# Neural-network predictions (not simulated directly)

Ag5PtSc6 [Cmmm, no. 65] by ML-r²SCAN => estimated electronic band gap 0.00 eV
Pt8In6HfLaO24 [Im-3, no. 204] by ML-r2SCAN+U => estimated electronic band gap 0.00 eV
Ag4Na3Rb9Cl4F12 [P1, no. 1] by ML-r²SCAN => estimated electronic band gap 2.86 eV
Mn2Ni3 [P63/mmc, no. 194] by ML-r²SCAN => estimated electronic band gap 0.00 eV
CdAgCs2Cl6 [P-62m, no. 189] by ML-r2SCAN+rVV10 => estimated electronic band gap 0.19 eV
Nb2RhY3 [Immm, no. 71] by ML-r²SCAN => estimated electronic band gap 0.00 eV
Be2PbGeSn4 [I-4, no. 82] by ML-r²SCAN => estimated electronic band gap 0.00 eV
CaSrTe2 [R-3m, no. 166] by ML-r2SCAN+rVV10 => estimated electronic band gap 1.96 eV
YHoLi2Te4 [R-3m, no. 166] by ML-r²SCAN (remark: 4f levels left out) => estimated electronic band gap 1.33 eV
C6H5AsN2S2 [P-1, no. 2] by ML-r2SCAN+rVV10 => estimated electronic band gap 2.15 eV
IrHf6Sb2 [P-62m, no. 189] by ML-r²SCAN => estimated electronic band gap 0.00 eV
KCuSe2 [Pmmm] by ML-r2SCAN+rVV10 => estimated electronic band gap 0.00 eV
Ga2Sr3B6F28 [P-1, no. 2] by ML-r²SCAN => estimated electronic band gap 6.32 eV
Pt2MnSc [I4/mmm, no. 139] by ML-r²SCAN => estimated electronic band gap 0.00 eV
Ga4ZnAl3 [C2/m, no. 12] by ML-r²SCAN => estimated electronic band gap 0.00 eV
GaNb4C2 [Cmcm, no. 63] by ML-r²SCAN => estimated electronic band gap 0.00 eV
Gd11Y5O24 [C2] by ML-r²SCAN => estimated electronic band gap 4.14 eV
Ca3YO4 [Pm-3m] by ML-r²SCAN => estimated electronic band gap 0.00 eV
NiMgPt [P-62m, no. 189] by ML-r²SCAN => estimated electronic band gap 0.00 eV
Zr2Hf3Ge2 [C2/m, no. 12] by ML-r²SCAN => estimated electronic band gap 0.00 eV
La4NiSb6IrRh3 [C2/m, no. 12] by ML-r2SCAN+rVV10 => estimated electronic band gap 0.00 eV
W3IrIn3Sr [P-3m1, no. 164] by ML-MS2 => estimated electronic band gap 0.00 eV
Cu2VZr [P-1, no. 2] by ML-r²SCAN => estimated electronic band gap 0.00 eV
ZrVS4 [C2/m] by ML-r2SCAN+rVV10 => estimated electronic band gap 0.00 eV
Bi4Rh6Ca [P-6m2, no. 187] by ML-r²SCAN => estimated electronic band gap 0.00 eV
Rh2TaScSb2 [Pmn21, no. 31] by ML-r²SCAN => estimated electronic band gap 0.90 eV
MoSe2Y8 [C2/m] by ML-r²SCAN => estimated electronic band gap 0.00 eV
TlCe3O [Pm-3m, no. 221] by ML-r²SCAN => estimated electronic band gap 0.00 eV
CaAl6ZnO10 [Pmm2] by ML-r²SCAN => estimated electronic band gap 0.77 eV
AgCs2S6Cl3 [P2/m, no. 10] by ML-r2SCAN+rVV10 => estimated electronic band gap 1.38 eV
Sn3AlSb3 [P63/mmc, no. 194] by ML-r2SCAN+rVV10 => estimated electronic band gap 0.00 eV
Ca3LaFe2Ta2O12 [P21/c] by ML-r²SCAN => estimated electronic band gap 0.00 eV